These calculated values have been blurred a little, so none is exact

We ran approximate HSE06 on substitutional N on the O site and the Sr-on-Hf substitution side by side in o-HfO2 [Pca21] (remark: the host may rearrange around N_O–Sr_Hf(+3)) and found that its fixed-charge binding energy for N_O(+3) + Sr_Hf(0) → N_O–Sr_Hf(+3) is 1.93 eV.